Rough figures, taken from calculations and perturbed at random

According to approximate HSE06, a defect pair of an O-on-N substitution and a P-on-Si substitution in β-Si₃N₄ (remark: some electrons of O_N–P_Si(-4) may be the host's own; O_N–P_Si(-4) may not be converged) has a transition level above valence band (-2/-4) of 5.49 eV.
At the approximate HSE06 level, a defect pair of a Ca-on-Zr substitution and a N-on-O substitution in m-ZrO₂ (remark: Ca_Zr–N_O(-1) has rearranged away from the named sites; the host may rearrange around Ca_Zr–N_O(-1)) shows a transition level above valence band (-1/-3) of 2.57 eV.
At the approximate HSE06 level, a defect pair of a N-on-O substitution and an O vacancy in baddeleyite-type HfO₂ shows a transition level above valence band (+3/+1) of 1.26 eV.
At the approximate HSE06 level, a defect pair of a Ta-on-Hf substitution and an O vacancy in ordered Hf₀.₅Zr₀.₅O₂ (Pc, monoclinic) (ordered alloy) shows a transition level above valence band (-1/-2) of 5.09 eV.
At the approximate HSE06 level, F on S's site next to F on S's site in 2H-MoS2 (P63/mmc) shows a transition level above valence band (0/-1) of 1.28 eV.
At the approximate HSE06 level, a defect pair of a Mg-on-Zn substitution and a Zn vacancy in zincite (ZnO) shows a transition level above valence band (0/-1) of 0.27 eV.
At the approximate HSE06 level, a defect pair of a Sc-on-Si substitution and a C vacancy in 4H-SiC shows a transition level above valence band (0/-1) of 2.49 eV.
According to approximate HSE06, a defect pair of a P-on-Si substitution and an O vacancy in α-quartz SiO₂ (P3₂21, trigonal) has a transition level above valence band (+1/0) of 5.75 eV.